Neural-network predictions for possibly hypothetical materials (not calculations).

With ML-r2SCAN+rVV10, we obtain for CdMgSrCl6 in P-31c a CBM effective mass of 0.5 m_e. Calculations on NH4CN7 in P21 with ML-r2SCAN+rVV10 yield a CBM effective mass of 10 m_e. Calculations on Ir2TaSm3Sr3O14 in P321 with ML-r2SCAN yield a CBM effective mass of 9 m_e. Calculations on PaPdKTe3 in R3m with ML-r2SCAN+rVV10 yield a CBM effective mass of 14 m_e. With ML-r2SCAN+rVV10, we obtain for C9H12N2O6 in P1 a CBM effective mass of 8 m_e. With ML-HSE06 with spin-orbit coupling where it matters, over all directions, we obtain for Zr2Nd4CsSe11 in P-1 (carriers: electrons) a CBM effective mass of 1.7 m_e. Calculations on Y2Si3O9 in P6_3/mcm with ML-r2SCAN yield a CBM effective mass of 0.6 m_e. With ML-r2SCAN+rVV10, we obtain for C13H13BrN2O2 in P2_1 a CBM effective mass of 7 m_e.